Read every value below as a machine-learned estimate of what the stated method would give, not as a calculation or measurement. Some random noise has been added.

[estimated r2SCAN] The interfacial dopant segregation energy for one Ag atom in an interstitial position at the boundary between SiGe(110) and a film of NbSi2 (remark: an idealized interface) is -2.0 eV.
The estimated HSE06 data give the neutral-pair binding energy (positive when the pair is more stable than its separate neutral parts) for an interstitial Sc atom as a nearest neighbour of one Au atom in place of a host Si atom in SiGe, ordered as zinc blende (the real alloy is random) as 2.2 eV.
Our estimated HSE06 estimate of the binding energy (cost of moving the two defects far apart, all species neutral) for the S-on-Si substitution as a nearest neighbour of an interstitial Au atom in SiGe, ordered as zinc blende (the real alloy is random) is 1.6 eV.
Checked the estimated r2SCAN+rVV10 relaxed film-substrate work of separation for the Ir(111)/Pt-ended delafossite-type PtCoO2(0001) interface with 10.4 C atoms per square nanometre (remark: this method has passed no lab check, and failed one on pairs that react) and got 4.83 J/m².
In the estimated HSE06 description of the defect in Ge (Fd-3m) made by adding Au at an interstitial site to the Te4V cluster, the trapping energy (energy released when the neutral cluster binds one more neutral interstitial) is about 1.3 eV.
For Ni(111) in contact with MgGa2O4(001) (spinel structure) across an interface containing an amount of S equivalent to 1/3 ML (remark: this method failed a lab check: a work of adhesion's change between two substrates), we find the estimated r2SCAN+rVV10 relaxed work of separation to be 0.4 J/m2.
We report the estimated r2SCAN segregation energy per atom (most stable interface position minus a position inside the semiconductor) for an interstitial Mn atom located at the Ge(111)/In (body-centred tetragonal) boundary (remark: an idealized interface) as about -2.2 eV.
With the estimated HSE06 functional, the neutral binding energy (referenced to the two isolated neutral defects, positive if pairing is favoured) for a complex of an extra Cu atom between lattice sites and one Pt atom in an interstitial position at nearest-neighbour separation in zinc-blende ZnTe works out to 0.6 eV.
At the estimated HSE06 level, the defect binding energy (pair and separate parts all uncharged, positive means bound) for an interstitial Au atom with one B atom in an interstitial position as its nearest neighbour in Ge is 1.5 eV.
Going by estimated r2SCAN, the interface segregation energy for an interface between Gd3Si5 and Si(110) containing the W interstitial (remark: an idealized interface) should be about -3.0 eV.
What does estimated HSE06 give for the defect-pair binding energy of an extra S atom on the monolayer immediately neighbouring one Al atom adsorbed on the sheet in monolayer WS2 (remark: all defects neutral)? 2.94 eV.
For a substitutional Se atom at the Ge(001) face beneath a layer of amorphous PrYO3 (remark: an idealized interface; a learned potential made the glass), the minimum segregation energy (interface minus semiconductor interior, at the most favourable site) at the estimated r2SCAN level of theory is about -3.4 eV.
With the estimated r2SCAN functional, the bulk-to-interface segregation energy for substitutional Mg on the Si site located at the Si(111)/PdCoO2 boundary (remark: an idealized interface) works out to about -2.8 eV.
Based on estimated HSE06, the binding energy (energy released when two neutral defects form a neutral pair) for the Ca_Si substitutional defect and Na at an interstitial site on neighbouring sites in Si2N2O is estimated at 5.96 eV.
In this work, the dopant segregation energy (best interface site relative to the semiconductor interior, negative if the interface is preferred) for one C atom in an interstitial position in the interfacial region of NbSi2 (CrSi2 type)/SiGe(110) (remark: an idealized interface) at the estimated r2SCAN level is -1.5 eV.
Note on a complex of one vacancy and three N and one S on adjoining lattice sites in Si: cluster binding energy (isolated neutral vacancy and dopants minus the neutral cluster) with estimated HSE06 is about 10.58 eV.
Result for Cu at an interstitial site placed at the ZrW2-on-Si(110) interface (remark: an idealized interface), estimated r2SCAN level, dopant segregation energy: -2.5 eV.
The estimated HSE06 data give the interstitial trapping energy for a single F interstitial added to a single Al3V defect in Si (remark: all defects neutral) as 3.0 eV.
